- P-6c2 BaTiSi3O9(11-20) on Cmce Bi2TeO6(010): ML-r²SCAN+rVV10 with HSE06 band edges valence band lineup (film measured from the substrate) -0.66 eV
- hexagonal Na3As (0001)/cubic CdS (100) heterojunction: ML-r²SCAN+rVV10 with HSE06 band edges valence band lineup (film measured from the substrate) 1.57 eV
- rhombohedral Ca2AsI (10-14)/cubic Ge (100) heterojunction: ML-r²SCAN+rVV10 with HSE06 band edges valence band lineup (film measured from the substrate) -1.09 eV
- hexagonal AlN (11-20)/cubic Li2Te (110) heterojunction: ML-r²SCAN+rVV10 with HSE06 band edges valence band lineup (film measured from the substrate) -1.68 eV
- monoclinic PbTi3O7 (001)/trigonal BaMg2Sb2 (0001) heterojunction, fit 2: ML-r²SCAN+rVV10 with HSE06 band edges valence band lineup (film measured from the substrate) -2.67 eV
- monoclinic AlWO4 (20-1)/cubic CuI (110) heterojunction: ML-r²SCAN+rVV10 with HSE06 band edges valence band lineup (film measured from the substrate) -1.61 eV
- cubic Cu3NbS4 (100)/cubic RbAu (110) heterojunction: ML-r²SCAN+rVV10 with HSE06 band edges valence band lineup (film measured from the substrate) -1.90 eV
- tetragonal Ba2SnO4 (001)/cubic ZnAl2O4 (100) heterojunction: ML-r²SCAN+rVV10 with HSE06 band edges valence band lineup (film measured from the substrate) 1.45 eV
- cubic TiCoSb (100)/tetragonal Pb2ZrTiO6 (110) [perovskite (100)] heterojunction: ML-r²SCAN+rVV10 with HSE06 band edges valence band lineup (film measured from the substrate) 1.77 eV
- β-PbF2 (110)/orthorhombic KNbO3 (100) heterojunction: ML-r²SCAN+rVV10 with HSE06 band edges valence band lineup (film measured from the substrate) -0.42 eV
- orthorhombic BaBr2 (100)/tetragonal SrWO4 (001) heterojunction: ML-r²SCAN+rVV10 with HSE06 band edges valence band lineup (film measured from the substrate) 1.25 eV
- cubic KBr (100)/hexagonal CdSe (10-10) heterojunction: ML-r²SCAN+rVV10 with HSE06 band edges valence band lineup (film measured from the substrate) -1.56 eV
- orthorhombic SrCaSi (001)/orthorhombic Sr3As4 (110) heterojunction: ML-r²SCAN+rVV10 with HSE06 band edges valence band lineup (film measured from the substrate) 0.64 eV
- cubic GeTe (100)/tetragonal CuGaS2 (110) heterojunction: ML-r²SCAN+rVV10 with HSE06 band edges valence band lineup (film measured from the substrate) 0.96 eV
- R-3 ZnPtF6(01-12) on P63mc GaN(11-20): ML-r²SCAN+rVV10 with HSE06 band edges valence band lineup (film measured from the substrate) -1.45 eV
- P4/nmm LaOBr(001) on Fm-3m CaF2(110): ML-r²SCAN+rVV10 with HSE06 band edges valence band lineup (film measured from the substrate) 1.09 eV